Rough figures, taken from calculations and perturbed at random

With approximate hybrid DFT (HSE06), we obtain for a Li–vacancy defect pair (Li_{Zn}–V_{Ga}) in InGaZnO4 (P2/m) (compositionally ordered alloy) (remark: the host may rearrange around Li_Zn–v_Ga(-1); Li_Zn–v_Ga can rearrange into a lower defect; the host may rearrange around v_Ga(0); v_Ga can rearrange into a lower defect) an Eb (positive = bound) for (Li_{Zn}–V_{Ga})⁻¹ formed from Li_{Zn}⁻¹ + V_{Ga}⁰ of 0.59 eV.
Calculations on a Zn–F defect pair (Zn_{In}–F_{i}) in bixbyite In2O3 (Ia-3) with approximate hybrid DFT (HSE06) (remark: Zn_In–F_i can rearrange into a lower defect) yield a charge-state transition level (-1/-2) under the CBM of 0.76 eV.
Calculations on the vanadium–vacancy pair moving on the Co sublattice in fluorite-type CoSi2 with approximate DFT (r2SCAN) (remark: The search reached its limit of time before it had tried every likely hop, so a lower path is likelier than usual) yield a migration energy (Em) for three-dimensional transport of 3.29 eV.
With approximate DFT (r2SCAN), we obtain for the La–vacancy pair moving on the Hf sublattice in monoclinic HfO2 (net charge -5) a [0 0 1] migration barrier of 3.2 eV.
Calculations on Ta on Hf's site next to a vacancy of Hf in HfZrO4 (Pc) (an ordered alloy) with approximate hybrid DFT (HSE06) yield a charge-state transition level (-1/-3) referenced to the VBM of 2.12 eV.
Calculations on a B–F defect pair (B_{Si}–F_{C}) in 4H-SiC with approximate hybrid DFT (HSE06) yield an Eb (positive = bound) for neutral defects of 4.15 eV.
With approximate hybrid DFT (HSE06), we obtain for a Hf–H defect pair (Hf_{Al}–H_{i}) in α-Al2O3 (R-3c) a charge-state transition level (+2/0) referenced to the VBM of 4.49 eV.
With approximate hybrid DFT (HSE06), we obtain for a Cl–vacancy defect pair (Cl_{Se}–V_{Zn}) in cubic ZnSe (remark: the host may rearrange around Cl_Se–v_Zn(+1); the host may rearrange around v_Zn(+1)) an Eb (positive = bound) for p-type limit, EF = Ev of 0.64 eV.
Calculations on a Hf–Si defect pair (Hf_{Al}–Si_{Al}) in wurtzite AlN with approximate hybrid DFT (HSE06) yield an Eb (positive = bound) for (Hf_{Al}–Si_{Al})⁰ formed from Hf_{Al}⁻¹ + Si_{Al}⁺¹ of 1.04 eV.
With approximate hybrid DFT (HSE06), we obtain for a Ga–P defect pair (Ga_{Si}–P_{Si}) in diamond cubic Si (Fd-3m) an Eb (positive = bound) for p-type limit, EF = Ev of 0.77 eV.
Calculations on a Si–O defect pair (Si_{La}–O_{i}) in hexagonal La2O3 (P-3m1) with approximate hybrid DFT (HSE06) yield a charge-state transition level (+1/-1) referenced to the VBM of 1.69 eV.
With approximate hybrid DFT (HSE06), we obtain for a F–vacancy defect pair (F_{O}–V_{O}) in α-quartz GeO2 an Eb (positive = bound) for EF = Ev + Eg/2 of 0.32 eV.
Calculations on a Si–Ti defect pair (Si_{Hf}–Ti_{Hf}) in HfSiO4 (I41/amd) with approximate hybrid DFT (HSE06) yield a charge-state transition level (-2/-3) referenced to the VBM of 6.06 eV.
With approximate hybrid DFT (HSE06), we obtain for a Hf–Na defect pair (Hf_{Si}–Na_{i}) in alpha-quartz SiO2 an Eb (positive = bound) for neutral defects of 0.28 eV.
With approximate hybrid DFT (HSE06), we obtain for B on Be's site next to F on O's site in wurtzite BeO (P63mc) (remark: B_Be–F_O(-3) can rearrange into a lower defect; B_Be–F_O(-4) can rearrange into a lower defect; B_Be–F_O(-4) may not be converged; B_Be–F_O can rearrange into a lower defect) a charge-state transition level (-3/-4) referenced to the VBM of 8.3 eV.
Calculations on a La–La defect pair (La_{Zr}–La_{Zr}) in monoclinic ZrO2 (P21/c) with approximate hybrid DFT (HSE06) (remark: the host may rearrange around La_Zr–La_Zr(+2); the host may rearrange around La_Zr(+1)) yield an Eb (positive = bound) for (La_{Zr}–La_{Zr})⁺² formed from La_{Zr}⁺¹ + La_{Zr}⁺¹ of 0.56 eV.
With approximate hybrid DFT (HSE06), we obtain for a Be–Cd defect pair (Be_{Ga}–Cd_{Ga}) in wurtzite GaN (remark: the host may rearrange around Be_Ga–Cd_Ga(+1)) an Eb (positive = bound) for (Be_{Ga}–Cd_{Ga})⁺¹ formed from Be_{Ga}⁰ + Cd_{Ga}⁺¹ of 1.09 eV.
With approximate hybrid DFT (HSE06), we obtain for a Si–C defect pair (Si_{C}–C_{i}) in cubic diamond (C) an Eb (positive = bound) for (Si_{C}–C_{i})⁺¹ formed from Si_{C}⁰ + C_{i}⁺¹ of 1.04 eV.
Calculations on a vacancy of W next to interstitial H in 2H-WS2 (P63/mmc) with approximate hybrid DFT (HSE06) yield an acceptor ionization energy (0/-1) of 0.62 eV.
With approximate hybrid DFT (HSE06), we obtain for the Sr–vacancy pair moving on the Ti sublattice in anatase TiO2 (net charge -6) (remark: The guest and the vacancy have formal charges of one sign, so they may repel, and be kept together only by the definition) a [1 0 0] migration barrier of 1.68 eV.
Calculations on a vacancy of As next to a vacancy of Ga in zinc-blende GaAs (F-43m) with approximate hybrid DFT (HSE06) (remark: v_As can rearrange into a lower defect; v_Ga can rearrange into a lower defect) yield an Eb (positive = bound) for (V_{As}–V_{Ga})⁰ formed from V_{As}⁺¹ + V_{Ga}⁻¹ of 1.78 eV.
Calculations on a N–vacancy defect pair (N_{O}–V_{Sn}) in α-SnO with approximate hybrid DFT (HSE06) yield an Eb (positive = bound) for EF = Ev + Eg/2 of -1.03 eV.
With approximate hybrid DFT (HSE06), we obtain for Ti on Mo's site next to a vacancy of Mo in 2H-MoS2 (P63/mmc) a charge-state transition level (0/-1) under the CBM of 1.05 eV.
With approximate hybrid DFT (HSE06), we obtain for a Zn–H defect pair (Zn_{Ga}–H_{i}) in β-Ga2O3 an Eb (positive = bound) for (Zn_{Ga}–H_{i})⁺¹ formed from Zn_{Ga}⁰ + H_{i}⁺¹ of 0.48 eV.
With approximate hybrid DFT (HSE06), we obtain for migration of the Mo interstitial in zircon-type ZrSiO4 (net charge +6) a [0 0 1] migration barrier of 1.1 eV.
Calculations on a S–H defect pair (S_{As}–H_{i}) in CuAu-I ordered InGaAs2 (P-4m2) (compositionally ordered alloy) with approximate hybrid DFT (HSE06) yield an Eb (positive = bound) for neutral defects of 0.06 eV.
With approximate DFT (r2SCAN), we obtain for Ag migration by the interstitial mechanism in LaAlO3 (R-3c) (rhombohedral, charge +1) a migration energy (Em) for three-dimensional transport of 1.15 eV.
With approximate hybrid DFT (HSE06), we obtain for a calcium divacancy (V_{Ca}–V_{Ca}) in fluorite CaF2 (remark: v_Ca–v_Ca(-3) may not be converged; v_Ca–v_Ca(-4) may not be converged) a charge-state transition level (-3/-4) referenced to the VBM of 3.96 eV.
Calculations on migration of the Zr interstitial in zinc-blende CdTe (doubly positive, unpaired electrons: 2) with approximate DFT (r2SCAN) (remark: The search reached its limit of time before it had tried every likely hop, so a lower path is likelier than usual; If the spin changes on the way, to 0 unpaired electrons, the barrier in r2SCAN could be as low as 0.86 eV) yield a migration energy (Em) for three-dimensional transport of 1.08 eV.